Surrogate-model predictions for possibly hypothetical materials (not calculations)

According to ML-r2SCAN+U, Ba2Cu3O5 in Cmmm (remark: without LO-TO splitting) has a highest Γ-point phonon frequency of 565 cm⁻¹. According to ML-r2SCAN meta-GGA, monoclinic GaMnAuS$_{3}$ in #15 (remark: without LO-TO splitting) has a highest Γ-point phonon frequency of 384 cm⁻¹. At the ML-r2SCAN+U level, trigonal strontium metaniobate (SrNb$_{2}$O$_{6}$) in #147 (remark: without LO-TO splitting) shows a highest Γ-point phonon frequency of 787 cm⁻¹. According to ML-r2SCANh, rhombohedral Ti$_{3}$Y$_{4}$PbO$_{14}$ in #166 (remark: without LO-TO splitting) has a highest Γ-point phonon frequency of 775 cm⁻¹. According to ML-r2SCAN meta-GGA, monoclinic CsHS$_{2}$O$_{6}$F$_{2}$ in #15 (remark: without LO-TO splitting) has a highest Γ-point phonon frequency of 2178 cm⁻¹. At the ML-r2SCAN+rVV10 level, monoclinic Tl$_{4}$GeSe$_{4}$ in #15 (remark: without LO-TO splitting) shows a highest Γ-point phonon frequency of 271 cm⁻¹. According to ML-HSE06+D3, monoclinic ThCu$_{2}$Na$_{2}$Te$_{4}$ in #12 (remark: without LO-TO splitting) has a highest Γ-point phonon frequency of 192 cm⁻¹. According to ML-r2SCAN meta-GGA, orthorhombic Ga$_{2}$Sr$_{5}$N$_{4}$ in #64 (remark: without LO-TO splitting) has a highest Γ-point phonon frequency of 543 cm⁻¹. At the ML-r2SCAN meta-GGA level, Ba4AlP3F26 in C2/m (remark: without LO-TO splitting) shows a highest Γ-point phonon frequency of 877 cm⁻¹. According to ML-r2SCAN meta-GGA, tetragonal Nb$_{3}$Ra$_{2}$CsO$_{10}$ in #123 (remark: without LO-TO splitting) has a highest Γ-point phonon frequency of 859 cm⁻¹. At the ML-r2SCAN meta-GGA level, Ba3AlGa2S6F3 in P-31c (remark: without LO-TO splitting) shows a highest Γ-point phonon frequency of 507 cm⁻¹. According to ML-r2SCAN+rVV10, orthorhombic AlNaCs$_{2}$As$_{2}$ in #72 (remark: without LO-TO splitting) has a highest Γ-point phonon frequency of 309 cm⁻¹. According to ML-r2SCAN meta-GGA, monoclinic Ti$_{11}$PtO$_{24}$ in #10 (remark: without LO-TO splitting) has a highest Γ-point phonon frequency of 835 cm⁻¹. According to ML-r2SCAN meta-GGA, Mg4BeSi5F30 in P-1 (remark: without LO-TO splitting) has a highest Γ-point phonon frequency of 898 cm⁻¹. According to ML-r2SCAN+U, monoclinic NbMnLaSrO$_{6}$ in #7 (remark: without LO-TO splitting) has a highest Γ-point phonon frequency of 741 cm⁻¹. At the ML-r2SCAN meta-GGA level, AlSc(FeO3)2 in P21/m (remark: without LO-TO splitting) shows a highest Γ-point phonon frequency of 769 cm⁻¹. According to ML-HSE06 hybrid DFT, PtZr3O8 in Immm (remark: without LO-TO splitting) has a highest Γ-point phonon frequency of 774 cm⁻¹. At the ML-r2SCAN meta-GGA level, rhombohedral BiZrNaCO$_{6}$ in #146 (remark: without LO-TO splitting) shows a highest Γ-point phonon frequency of 1330 cm⁻¹. At the ML-r2SCAN meta-GGA level, SbNS in P21/c (remark: without LO-TO splitting) shows a highest Γ-point phonon frequency of 2275 cm⁻¹. According to ML-r2SCAN meta-GGA, trigonal FeBaAsO$_{6}$ in #149 (remark: without LO-TO splitting) has a highest Γ-point phonon frequency of 702 cm⁻¹. At the ML-r2SCAN+rVV10 level, HfGeTeZn2 in Cmcm (remark: without LO-TO splitting) shows a highest Γ-point phonon frequency of 239 cm⁻¹. According to ML-r2SCAN meta-GGA, hexagonal In$_{2}$PtSr$_{2}$ in #191 (remark: without LO-TO splitting) has a highest Γ-point phonon frequency of 154 cm⁻¹. According to ML-r2SCAN meta-GGA, monoclinic Cs$_{3}$HSe$_{2}$O$_{8}$ in #11 (remark: without LO-TO splitting) has a highest Γ-point phonon frequency of 2075 cm⁻¹. At the ML-r2SCAN+rVV10 level, orthorhombic CdBaS$_{2}$ in #59 (remark: without LO-TO splitting) shows a highest Γ-point phonon frequency of 305 cm⁻¹.